1. a-SiO₂–BaO (87 mol% SiO₂, 13 mol% BaO): ML-r2SCAN (remark: a learned potential made the glass) static dielectric constant 5.46
2. a-Lu₂O₃–TiO₂ (92.3 mol% Lu₂O₃, 7.7 mol% TiO₂): ML-r2SCAN (remark: a learned potential made the glass) static dielectric constant 15.6